Values estimated by a neural network for known or invented materials (not simulated directly):

With ML-HSE06 hybrid DFT, we obtain for F on the Se site (F_{Se}) in cubic Bi12GeSe20 (I23, No. 197) (remark: further charges may be stable) a transition level above valence band (+1/0) of 1.44 eV.
With ML-r2SCAN meta-GGA, we obtain for In(SeO4)F (P-1) (remark: without LO-TO splitting) a highest zone-center phonon frequency of 951 cm⁻¹.